Learned estimates of DFT results for possibly hypothetical materials (not first-principles results):

(112)-oriented AgCr(SO₄)₂ surface (C2/m) / ML-r2SCAN / specific surface energy 0.5 J m⁻²